ML-r2SCAN+rVV10 shifted to the HSE06 gap predicts that PuIn2K3Se6 [C2/m] has a refractive index at long wavelengths of 2.40. ML-r2SCAN shifted to the HSE06 gap predicts that Ba8AuP5 [I-4] has a refractive index at long wavelengths of 3.08. ML-r2SCAN shifted to the HSE06 gap gives nickel(II) bis(hydrogencyanamide) [Pnnm] a refractive index at long wavelengths of 1.83. ML-r2SCAN+rVV10 shifted to the HSE06 gap predicts that Ba2Se3 [C2/m] has a refractive index at long wavelengths of 2.44. ML-r2SCAN shifted to the HSE06 gap gives NaHf2Zr3NbPb5O18 [P-1] a refractive index at long wavelengths of 2.27. ML-r2SCAN shifted to the HSE06 gap predicts that InLuB24F24 [P1] has a refractive index at long wavelengths of 1.68. ML-r2SCAN shifted to the HSE06 gap gives Ra3B2S6 [C2/m] a refractive index at long wavelengths of 2.11. ML-r2SCAN+rVV10 shifted to the HSE06 gap predicts that ZnBe4Te5 [I-4] has a refractive index at long wavelengths of 2.62. ML-r2SCAN+rVV10 shifted to the HSE06 gap gives potassium diiodoargentate(I) [P-421m] a refractive index at long wavelengths of 2.00. ML-r2SCAN+U shifted to the HSE06 gap predicts that SnMnBa2O6 [I4/mmm] has a refractive index at long wavelengths of 2.35. ML-r2SCAN+rVV10 shifted to the HSE06 gap predicts that Hg(AsF6)Cl [C2] has a refractive index at long wavelengths of 1.65. ML-r2SCAN shifted to the HSE06 gap gives PbMgS2 [P1] a refractive index at long wavelengths of 2.57. ML-r2SCAN+rVV10 shifted to the HSE06 gap gives C5H5ClCuP3S2 [P21/c] a refractive index at long wavelengths of 2.12. ML-r2SCAN shifted to the HSE06 gap gives IrAgFr2F6 [Fm-3m] a refractive index at long wavelengths of 1.71. ML-r2SCAN shifted to the HSE06 gap predicts that Bi2ScO4Br [P4/mmm] has a refractive index at long wavelengths of 2.33. ML-r2SCAN+rVV10 shifted to the HSE06 gap gives lithium bichromate [C2/c] a refractive index at long wavelengths of 2.03. ML-r2SCAN shifted to the HSE06 gap predicts that CdZn2Tl3BeF11 [Ibam] has a refractive index at long wavelengths of 1.74. ML-r2SCAN+rVV10 shifted to the HSE06 gap gives C2H8LiN2Zn4Tc [P-1] a refractive index at long wavelengths of 2.16. ML-r2SCAN shifted to the HSE06 gap predicts that Y4CaSi3O13 [P63] has a refractive index at long wavelengths of 1.80. ML-r2SCAN+rVV10 shifted to the HSE06 gap gives PaO2I [Cmcm] a refractive index at long wavelengths of 2.26. ML-r2SCAN shifted to the HSE06 gap predicts that cuprous cyanide [Pnma] has a refractive index at long wavelengths of 2.14. ML-r2SCAN shifted to the HSE06 gap predicts that AgBePS4 [I-4] has a refractive index at long wavelengths of 2.33. ML-r2SCAN+rVV10 shifted to the HSE06 gap predicts that C4H10Br2N6O4Zn [P21/c] has a refractive index at long wavelengths of 1.69. ML-r2SCAN+U shifted to the HSE06 gap predicts that AgFe3P3O12 [C2/c] has a refractive index at long wavelengths of 1.97.